Estimated by a model fitted to DFT

tetragonal NiSi3P4(101)/monoclinic bismuth dioxide (100) interface; ML-estimated r²SCAN+rVV10; ideal work of separation: 2.7 J m-2
tetragonal La2BiO2(103)/tetragonal indium(001) interface; ML-estimated r²SCAN+rVV10; ideal work of separation: 0.8 J m-2
hexagonal titanium(10-10)/trigonal SrMg2Bi2(10-11) interface; ML-estimated r²SCAN+rVV10 (remark: this method failed a lab check: work of separation); ideal work of separation: 1.6 J m-2
monoclinic Ta2Te3(20-1)/hexagonal cobalt(0001) interface; ML-estimated r²SCAN+rVV10; ideal work of separation: 1.1 J m-2
cubic VTc(110)/orthorhombic Sr3P4(100) interface; ML-estimated r²SCAN+rVV10 (remark: this method failed a lab check: work of separation); ideal work of separation: 2.8 J m-2
F-43m GaAs(110) on Pnma Ca3SiO(001); ML-estimated r²SCAN+rVV10; ideal work of separation: 1.2 J m-2
cubic Co2FeAl(111)/cubic aluminum phosphide (111)B interface; ML-estimated r²SCAN+rVV10 (remark: this method failed a lab check: work of separation); ideal work of separation: 3.1 J m-2
Fm-3m SnTe(111) on I4/mmm Ca4As2O(101); ML-estimated r²SCAN+rVV10; ideal work of separation: 1 J m-2
cubic ZrW2(100)/cubic silver(100) interface; ML-estimated r²SCAN+rVV10; ideal work of separation: 3.1 J m-2
P-3m1 HfTe2(0001) on P63/mmc Tb(0001); ML-estimated r²SCAN+rVV10; ideal work of separation: 1.8 J m-2
tetragonal InGaSb2(100) [zincblende (110)]/tetragonal copper aluminum disulfide (110) interface; ML-estimated r²SCAN+rVV10; ideal work of separation: 0.3 J m-2
hexagonal dihafnium sulfide (10-12)/cubic ruthenium monosilicide (100) interface; ML-estimated r²SCAN+rVV10 (remark: this method failed a lab check: work of separation); ideal work of separation: 4.1 J m-2
cubic copper(111)/trigonal titanium diselenide (0001) interface; ML-estimated r²SCAN+rVV10; ideal work of separation: 1.3 J m-2
monoclinic Ni3Sn4(20-1)/tetragonal terbium phosphate (100) interface; ML-estimated r²SCAN+rVV10 (remark: this method failed a lab check: work of separation); ideal work of separation: 0.5 J m-2
cubic NdZn(110)/titanium dioxide (101) [I41/amd] interface; ML-estimated r²SCAN+rVV10 (remark: this method failed a lab check: work of separation); ideal work of separation: 1.9 J m-2
cubic V3Sb(100)/hexagonal Nb3S4(11-20) interface; ML-estimated r²SCAN+rVV10; ideal work of separation: 2.1 J m-2
cubic YNi2(100)/tetragonal molybdenum monoboride (001) interface; ML-estimated r²SCAN+rVV10; ideal work of separation: 4.1 J m-2
cubic ThRh3(111)/cubic neodymium monosulfide (100) interface; ML-estimated r²SCAN+rVV10; ideal work of separation: 2.2 J m-2
orthorhombic dinickel germanide (001)/monoclinic aluminum niobate (110) interface; ML-estimated r²SCAN+rVV10 (remark: this method failed a lab check: work of separation); ideal work of separation: 1.5 J m-2
cubic NbRh3(100)/hexagonal vanadium diboride (10-12) interface; ML-estimated r²SCAN+rVV10; ideal work of separation: 4.9 J m-2
cubic Pd16S7(110)/tetragonal silver indium telluride (110) interface; ML-estimated r²SCAN+rVV10 (remark: this method failed a lab check: work of separation); ideal work of separation: 1.6 J m-2
trigonal Sb2Te(0001)/cubic cesium hexachloroplumbate(IV) (110) interface; ML-estimated r²SCAN+rVV10 (remark: this method failed a lab check: work of separation); ideal work of separation: 0.4 J m-2
Al-terminated Ti2AlC(0001) (211 MAX structure)–nickel(111) interface; ML-estimated r²SCAN+rVV10 (remark: this method has passed no lab check, and failed one on pairs that react); ideal work of separation: 4.5 J m-2
Im-3m Mo(110) on Cmcm CaPtO3(010); ML-estimated r²SCAN+rVV10 (remark: this method failed a lab check: work of separation); ideal work of separation: 2.3 J m-2
Pm-3m TmTl(110) on Cmcm La3TaO7(110); ML-estimated r²SCAN+rVV10 (remark: this method failed a lab check: work of separation); ideal work of separation: 1.7 J m-2
trigonal bismuth phosphate (0001)/trigonal tin disulfide (0001) interface; ML-estimated r²SCAN+rVV10; ideal work of separation: 0.2 J m-2
tetragonal platinum manganese (001)/cubic cobalt(110) interface; ML-estimated r²SCAN+rVV10; ideal work of separation: 4.4 J m-2
orthorhombic divanadium carbide (110)/cubic scandium oxide (110) interface; ML-estimated r²SCAN+rVV10 (remark: this method failed a lab check: work of separation); ideal work of separation: 2.9 J m-2
cubic strontium titanate (110)/rhombohedral RbYS2(0001) interface; ML-estimated r²SCAN+rVV10; ideal work of separation: 0.3 J m-2
cubic PtIn2(110)/trigonal selenium(10-10) interface; ML-estimated r²SCAN+rVV10 (remark: this method failed a lab check: work of separation); ideal work of separation: 1 J m-2
Pm-3n V3Sn(100) on I-4 Cu2ZnSnS4(100); ML-estimated r²SCAN+rVV10 (remark: this method failed a lab check: work of separation); ideal work of separation: 2.6 J m-2
orthorhombic CaAg(010)/cubic LaZn(111) interface; ML-estimated r²SCAN+rVV10; ideal work of separation: 1.4 J m-2